compound; theory; interfacial energy [J m⁻²]
TiNi on InAlAs2(001); ML-r2SCAN meta-GGA; 0.25
AlAs(110) covered by Ti5Te4; ML-r2SCAN meta-GGA; 0.56